KBa(NH2)3 [No. 14] by ML-DFT (r2SCAN) → shear modulus G 8.5 GPa
amorphous Al0.6Zr0.3Lu0.1O1.65 by ML-r²SCAN+rVV10 (remark: a learned potential made the glass) → E 142 GPa
Rh2Sn–Si(001) interface, with segregated Au by ML-DFT (r2SCAN) → interface energy -0.50 J m-2
MgZn5Cd6Pd3Au3 [P21/m] by ML-DFT-PBEsol → E_f -0.28 eV/atom